Calculated results with some random noise added

At the approximate HSE06 level, the N_O substitutional defect with N on the O sublattice as its nearest neighbour in sinoite (Si2N2O) shows a binding energy (positive if they attract) (between neutral defects) of 1.01 eV.
At the approximate r2SCAN level, Cl_i^-1 in zinc-blende GaAs shows a migration energy (in all three dimensions) of 0.88 eV.
According to approximate r2SCAN, vanadium hopping between interstitial positions in zinc-blende ZnS (charge state +2, unpaired electrons: 3) (remark: By the program's test, r2SCAN's top is a crossing of two electronic states, and not a smooth saddle) has a migration barrier (in all three dimensions) of 1.36 eV.
At the approximate r2SCAN level, Cu on Ni moving with a neighbouring V_Ni in NiSi2 (fluorite-type) (remark: In r2SCAN the search met a form with two or more host atoms on other elements' sites, 2.9 eV under the path's top) shows a migration barrier (in all three dimensions) of 3.45 eV.